YInO3/Ba0.5Sr0.5Zr0.75Sn0.25O3 heterojunction, (001) orientation, at the in-plane lattice constant of PbSnO3 | an ML model of a dielectric-dependent hybrid + SOC (remark: this method failed a lab check) | electron barrier from the first layer into the second: 0.64 eV
Fd-3m LuIr2 (100) with a Fm-3m PtSn2 (110) overlayer, coincidence cell 3 | ML-r2SCAN+rVV10 (remark: this method failed a lab check) | work of separation: 2.78 J/m²
Y2MnZnC (P4/mmm, no. 123), (112)-oriented surface | ML-RPBE | adsorption energy of S by RPBE: -2.94 eV
Mg6ScAl(BO3)6 (R3m, no. 160) | ML-r2SCAN+U (remark: without LO-TO splitting) | highest zone-center phonon: 1339 cm⁻¹
amorphous SiO2/HfO2 gate stack with 75% Sn–25% Ti oxide dipole layer | ML-DFT (r2SCAN) (remark: a learned potential made the glass; this method failed a lab check; the HfO2 is largely crystalline) | threshold shift: -0.071 V
KCdSiAs2 (P-1, no. 2) | ML-r2SCAN+rVV10, without spin-orbit coupling, over all directions | electron effective mass: 0.47 electron masses
glassy Zr0.74Sn0.26O2 | ML-DFT (r2SCAN) (remark: a learned potential made the glass) | static dielectric constant: 20.6
Ba3Sc2TeO9 (P-3c1, no. 165), (10-10)-oriented surface, from the bulk band edges | ML-DFT (r2SCAN) | ionization energy: 4.68 eV